| crystal | method | remark | electron barrier [eV] |
|---|---|---|---|
| Si(111) covered by TiCo$_{2}$ | ML-r2SCAN with HSE06 band edges | this method failed a lab check | 0.45 |
| BeTe(110) covered by ScRh | ML-r2SCAN with HSE06 band edges | this method failed a lab check | 1.50 |